monoclinic Bi7SbAs8O24 (P2_1), point defect Si_Bi, growth conditions most conducive to defect formation | ML-r2SCAN with HSE06 band edges (remark: further charges may be stable) | ΔH_f (E_F = E_VBM + E_g/2) 2.5 eV